About these data: all values are estimated by a machine-learned model of the named method and are neither calculated nor measured. Some random noise has been added.

With exchange and correlation described by ML-HSE, the E_bind (positive if bound) for neutral defects for a Bi-on-O substitution paired with Co at an interstitial site in A-La2O3 is 4.03 eV.
The dopant segregation energy (best interface site relative to the semiconductor interior, negative if the interface is preferred) obtained with ML-r²SCAN for a substitutional Te atom at the silicon(111) face beneath a layer of TiOs (relaxed from COD 1537945) (remark: an idealized interface) is about -1.96 eV.
The ML-r²SCAN result for the relaxed separation work of the palladium(001)/baddeleyite-type hafnium oxide (-111) stack with 13.0 atoms of Si per square nanometre between the layers (remark: not checked against measurements) is 0.87 J m⁻².
The short answer is that the ML-HSE interstitial detachment energy (cost of moving the added interstitial far from the cluster, all species neutral) for Mn at an interstitial site attached to the vacancy-dopant cluster Zn4V in diamond cubic Si (Fd-3m) is 1.9 eV.
Checked the ML-HSE association energy (neutral pair from neutral constituents, energy released on pairing) for the complex formed by vanadium at an interstitial site and a S substitutional on O in alpha-aluminium oxide (R-3c, rhombohedral) and got -0.3 eV.
The separation energy per unit area (after relaxation, impurity kept on the side that minimizes the energy) that ML-r²SCAN+rVV10 assigns to the silver(001)-on-tin dioxide (110) interface carrying H at a coverage of 1/3 ML (remark: this method failed a lab check: a work of adhesion's change between two substrates) is 0.52 J m⁻².
The ML-HSE result for the binding energy (positive if they attract) (between neutral defects) of the (Cu<sub>i</sub> + O<sub>Ge</sub>) complex in Ge (germanium) is about 1.6 eV.
The E_bind for neutral pair from neutral constituents (positive = bound) that ML-HSE assigns to a vacancy of S next to As on S's site in 2H-MoS2 (P63/mmc) is 1.00 eV.
As for the boron–fluorine complex (B_Y–F_O) in C-type yttrium(III) oxide, the complex binding energy for neutral defects (> 0 is attractive) with ML-HSE comes out at 1.6 eV.
